# Values estimated by a neural network for real and hypothetical materials (not calculations)

* Ni₂GeTe₃Se₂ (No. 11): ML-optB86b-vdW formation energy from the elements -0.2 eV atom⁻¹